Estimates for ideal, clean interfaces

We ran ML-r2SCAN+rVV10 on I-4 Ti3Ge(110) on Fm-3m Co2FeGa(111) and found that its interfacial work of separation is 4.35 J/m2.

We ran ML-r2SCAN+rVV10 on Fm-3m TbTe(100) on F-43m BAs(100) (remark: this method failed a lab check: work of separation) and found that its interfacial work of separation is 1.28 J/m2.